| Crystal | Symmetry | Theory | ε2 at 0.5 eV excluding the intraband (Drude) term |
|---|---|---|---|
| Y2SnS | P6_3/mmc | ML-DFT (r2SCAN) | 29 |
| Ca2Au2In | P4/mbm | ML-DFT (r2SCAN) | 67 |
| Mg2Pd3Cu3 | Pmmm | ML-DFT (r2SCAN) | 35 |
| Tm2Rh3Si5 | Ibam | ML-DFT (r2SCAN) | 66 |
| MnAg2Zn | I4/mmm | ML-DFT (r2SCAN) | 55 |
| Zr2TaPt5 | Ibam | ML-DFT (r2SCAN) | 47 |
| Y3Cu2Ag | P4/mmm | ML-DFT (r2SCAN) | 71 |
| YLiZn6 | C2/m | ML-DFT (r2SCAN) | 69 |